Neural-network predictions

We ran ML-r2SCAN with HSE06 band edges on Sb_Sn in strontium stannate (space group I4/mcm, no. 140) (remark: further charges may be stable) and found that its transition level above valence band (+1/0) is 3.47 eV.
We ran ML-r2SCAN+rVV10 on a-B-Ca-O-N (cation ratio B:Ca = 85:15, N/(N+O) = 0.73) (remark: a learned potential made the glass) and found that its formation energy is -1.49 eV/atom.
When Fm-3m Ni(111) on I4/mmm Ca4Bi2O(001) is calculated with ML-r2SCAN+rVV10 (remark: this method failed a lab check), the work of separation is 1.62 J/m².
We ran ML-r2SCAN meta-GGA on VCrGaN (space group P-3m1, no. 164) (remark: without LO-TO splitting) and found that its highest zone-center phonon is 600 cm⁻¹.
When a (100) slab of Zr5Si4 (space group P4_12_12, no. 92) is calculated with ML-r2SCAN meta-GGA, the work function is 3.97 eV.
We ran ML-r2SCAN+rVV10 with HSE06 band edges on v_S in ordered W0.875Mo0.125S2 (space group P-6m2, no. 187) (at the allowed chemical potentials that minimize its formation energy) (remark: further charges may be stable) and found that its formation energy with Fermi level in mid gap is 1.81 eV.
We ran ML-r2SCAN with HSE06 band edges on Ni_Zn in Cs3ZnH5 (space group I4/mcm, no. 140) (remark: further charges may be stable) and found that its transition level above valence band (+1/0) is 0.89 eV.
We ran ML-evGW0 on Be15MoO16 (space group Pmna, no. 53) and found that its predicted band gap is 3.64 eV.
When the interface of In0.3125Ga0.6875As0.3125Sb0.6875 with InAs on InAs(001) is calculated with ML-HSE06+SOC (remark: this method failed a lab check), the hole barrier from the first layer into the second is 0.49 eV.
When C13H8ClCrO3 (space group P-1) is calculated with ML-r2SCAN+rVV10, the formation energy is -0.23 eV per atom.
We ran an ML model of the study of adsorption in HSE06+D4 (starting from r2SCAN's structures) on a (100) slab of C2H8N4O3 (space group P2_1/c, no. 14) and found that its adsorption energy of H2O by HSE06+D4 is -0.65 eV.
When a (101) slab of Ti4In2ZrN (space group P4_2/m, no. 84) is calculated with ML-RPBE, the adsorption energy of H by RPBE is -1.01 eV.